Estimates for ideal, clean interfaces

- Ru5Si3(010) deposited on MoN(10-11): ML-estimated r²SCAN+rVV10 interface separation energy 3.5 J/m2
- Bi(0001)–polar orthorhombic hafnia-type ZrO2(110) interface: ML-estimated r²SCAN+rVV10 (remark: this method failed a lab check: a work of adhesion's change between two substrates) work of interfacial separation per unit area 0.5 J/m2
- CuAu(101)–SnO(001) interface: ML-estimated r²SCAN+rVV10 (remark: this method failed a lab check: a work of adhesion's change between two substrates) work of interfacial separation per unit area 1 J/m2
- Pt2Ge3(201) deposited on A15 W(110): ML-estimated r²SCAN+rVV10 interface separation energy 4.2 J/m2
- Bi2Ru2O7(111) deposited on Ti5Si3(0001): ML-estimated r²SCAN+rVV10 interface separation energy 4.9 J/m2
- F-43m TiNiSn(110) on F-43m CdS(110): ML-estimated r²SCAN+rVV10 interface separation energy 2.1 J/m2
- Co2FeAl(111) deposited on ScAl3(100): ML-estimated r²SCAN+rVV10 interface separation energy 4.1 J/m2
- RbAlF4(001) deposited on cubic C(100): ML-estimated r²SCAN+rVV10 interface separation energy 0.2 J/m2
- monoclinic MoO2(100) deposited on SmRh(111): ML-estimated r²SCAN+rVV10 interface separation energy 2.9 J/m2
- P63mc AlN(10-10) on Ima2 Ca2Al2O5(010): ML-estimated r²SCAN+rVV10 interface separation energy 3 J/m2
- Bi2Ru2O7(111) deposited on SrMg2N2(0001): ML-estimated r²SCAN+rVV10 (remark: this method failed a lab check: work of separation) interface separation energy 2 J/m2
- SrCuAs(0001) deposited on PbS(111): ML-estimated r²SCAN+rVV10 interface separation energy 2.1 J/m2
- Fe2B(101) deposited on Ba2ZnN2(101): ML-estimated r²SCAN+rVV10 (remark: this method failed a lab check: work of separation) interface separation energy 0.4 J/m2
- MnSb(10-11) deposited on Ni(111): ML-estimated r²SCAN+rVV10 interface separation energy 3.1 J/m2
- Fm-3m Ir(111) on P4132 Mo3Al2C(100): ML-estimated r²SCAN+rVV10 interface separation energy 4.7 J/m2
- TlBr(100) deposited on CaZrO3(010): ML-estimated r²SCAN+rVV10 interface separation energy 0.6 J/m2
- VIr3(111) deposited on rhombohedral InSe(0001): ML-estimated r²SCAN+rVV10 (remark: this method failed a lab check: work of separation) interface separation energy 1.1 J/m2
- Ag(110) deposited on LaCuOS(001): ML-estimated r²SCAN+rVV10 (remark: this method failed a lab check: work of separation) interface separation energy 1.6 J/m2
- PaAs2(001) deposited on Y3Ge5(011): ML-estimated r²SCAN+rVV10 interface separation energy 1.3 J/m2
- Ge(111) deposited on Nd2O3(0001): ML-estimated r²SCAN+rVV10 interface separation energy 0.7 J/m2
- DyCl3(001) deposited on IrAs3(110): ML-estimated r²SCAN+rVV10 interface separation energy 0.5 J/m2
- SrO2(001) deposited on Sr4As2O(001): ML-estimated r²SCAN+rVV10 interface separation energy 0.6 J/m2
- Si(111) deposited on CsHgF3(100): ML-estimated r²SCAN+rVV10 interface separation energy 2.9 J/m2
- V3B2(201) deposited on Al2TiO5(010): ML-estimated r²SCAN+rVV10 (remark: this method failed a lab check: work of separation) interface separation energy 1.8 J/m2
- LaTe(100) deposited on SnO2(100): ML-estimated r²SCAN+rVV10 (remark: this method failed a lab check: work of separation) interface separation energy 2.6 J/m2
- Nb(111) deposited on KTbS2(0001): ML-estimated r²SCAN+rVV10 (remark: this method failed a lab check: work of separation) interface separation energy 0.6 J/m2
- RuAl(110)–brookite-type TiO2(001) interface: ML-estimated r²SCAN+rVV10 (remark: this method failed a lab check: a work of adhesion's change between two substrates) work of interfacial separation per unit area 1.5 J/m2
- V(110) on LiYF4(112) (scheelite structure): ML-estimated r²SCAN+rVV10 (remark: this method failed a lab check: a work of adhesion's change between two substrates) work of interfacial separation per unit area 0.8 J/m2
- Sc3InN(110) deposited on Hf2Te(001): ML-estimated r²SCAN+rVV10 interface separation energy 1.4 J/m2
- P6/mmm TiB2(10-12) on I-4 Ni3P(110): ML-estimated r²SCAN+rVV10 interface separation energy 3.5 J/m2
- NbB2(10-11) deposited on PrOCl(001): ML-estimated r²SCAN+rVV10 (remark: this method failed a lab check: work of separation) interface separation energy 0.5 J/m2
- BaAl2Te4(100) deposited on ScPO4(100): ML-estimated r²SCAN+rVV10 interface separation energy 0.2 J/m2